tetragonal K3Zn2HF6 (I4/mmm, #139), (112) slab, from the bulk band edges / ML-DFT (r2SCAN) / ionization potential (IP) 5.08 eV
Zr2Pd2GaSb (I-42d), (101) surface, from the bulk band edges / ML-hybrid DFT (HSE06) / ionization potential (IP) 4.27 eV
monoclinic Cu3SiO5 (C2, #5), (13-1) slab, from the bulk band edges / ML-hybrid DFT (HSE06) / ionization potential (IP) 7.26 eV
tetragonal strontium tungstate (I4_1/amd, #141), (110) slab, from the bulk band edges / ML-hybrid DFT (HSE06) / ionization potential (IP) 8.82 eV
tetragonal NbZn2Cd2SbAu2O12 (P4_2/mmc, #131), (112) slab, from the bulk band edges / ML-hybrid DFT (HSE06) / ionization potential (IP) 7.46 eV
orthorhombic Al2Si2O7 (Pnma, #62), (201) slab, from the bulk band edges / ML-DFT (r2SCAN) / ionization potential (IP) 8.48 eV
tetragonal zinc silicon phosphide (I-42d, #122), (101) slab, from the bulk band edges / ML-DFT (r2SCAN) / ionization potential (IP) 5.15 eV
orthorhombic Li2ZnSiS4 (Pmn2_1, #31), (100) slab, from the bulk band edges / ML-hybrid DFT (HSE06) / ionization potential (IP) 6.88 eV
C4H14MnN8O6 (P-1), (001) surface, from the bulk band edges / ML-hybrid DFT (HSE06) / ionization potential (IP) 5.97 eV
rhombohedral cobalt metastannate (R-3, #148), (14-50) slab, from the bulk band edges / ML-hybrid DFT (HSE06) / ionization potential (IP) 7.22 eV
PtGeS (Pca21), (110) surface, from the bulk band edges / ML-hybrid DFT (HSE06) / ionization potential (IP) 5.76 eV
monoclinic Ge2Bi2O7 (C2/m, #12), (001) slab, from the bulk band edges / ML-hybrid DFT (HSE06) / ionization potential (IP) 5.12 eV
cubic In7GaAl24P32 (P-43m, #215), (110) slab, from the bulk band edges / ML-r2SCAN+rVV10 / ionization potential (IP) 5.85 eV
orthorhombic Na2MnGeSe4 (Pmn2_1, #31), (110) slab, from the bulk band edges / ML-hybrid DFT (HSE06) / ionization potential (IP) 5.17 eV
orthorhombic NdCuO3 (Pbcm, #57), (010) slab, from the bulk band edges / ML-hybrid DFT (HSE06) (remark: 4f levels left out) / ionization potential (IP) 7.12 eV
cubic Ca3AsI3 (I4_132, #214), (110) slab, from the bulk band edges / ML-r2SCAN+rVV10 / ionization potential (IP) 5.19 eV